A fitted model's guesses for materials that may not exist:

When the neutral antimony vacancy (V_Sb) in SbSe₃ (R3̄m) (Sb-rich regime) is calculated with ML-r²SCAN+rVV10, the ΔE_f is 1.16 eV.

When the neutral germanium vacancy (V_Ge) in lanthanum indium germanide (La₃In₂Ge₄) (C2/m) (Ge-rich regime) is calculated with ML-r²SCAN, the ΔE_f is 0.55 eV.